Compound	Symmetry	System	Method	Remark	Result
(111) MgBe2N2 surface	P-4m2	-	ML-r2SCAN meta-GGA	-	ionization potential (IP) 4.1 eV
C20H34N4O4S2	P-1	-	ML-r2SCAN meta-GGA	-	high-frequency relative permittivity 2.7
C7H10O4S2	Cc	O vacancy (V_O) diffusion, ion charge: -2, path: the easiest	ML-HSE06 on a learned potential's paths	-	activation barrier for hopping 0.9 eV
HoMg(111) on an Al5C3N(0001) substrate	-	-	ML-r2SCAN+rVV10 with HSE06 band edges	this method failed a lab check; 4f levels left out	electron Schottky barrier 0.3 eV
NdS(100)/Ba2HfS4(001) interface	-	-	ML-r2SCAN+rVV10	this method failed a lab check	ideal work of separation (W_sep) 0.7 J/m^2
V3Pd/AlP(001) Schottky contact	-	-	ML-r2SCAN meta-GGA	-	specific interface energy γi 0.6 J/m^2
Sc3Ti3MoN7	P4/mmm	-	ML-DFT (PBEsol)	-	heat of formation -1.8 eV atom⁻¹
a-Si0.82Al0.09Y0.09O0.505N0.937	-	-	ML-r2SCAN+rVV10	a learned potential made the glass	formation energy E_f -1.8 eV atom⁻¹
(001) CuMn(AsO4)2 surface	P21/m	from the bulk band edges	ML-HSE06 hybrid DFT	-	ionization potential (IP) 9.1 eV
monolayer MoS2 on VN(100)	-	-	ML-r2SCAN+rVV10 with HSE06 band edges	this method failed a lab check	electron Schottky barrier 0.2 eV
PH4ZnCl3	P1	-	ML-r2SCAN+rVV10	-	mh* 3.0 mₑ
SiP2S6 homobilayer	-	-	ML-r2SCAN+rVV10	this method failed a lab check	work of adhesion (Wad) 0.26 J/m^2
R-3m GaGeTe(0001) on P-43n Ag3PO4(110)	-	-	ML-r2SCAN+rVV10 with HSE06 band edges	-	barrier height for holes going from GaGeTe to Ag3PO4 0.7 eV
C	R-3m	dilute Mo dopant	ML-r2SCAN+rVV10	-	enthalpy of solution from the pure element 4.6 eV
Sr2CaSb2	P21/c	-	ML-r2SCAN+rVV10	-	mh* 1.8 mₑ
amorphous In37Te59Se4	-	-	ML-r2SCAN+rVV10	a learned potential made the glass	density (d) 5.7 g/cm3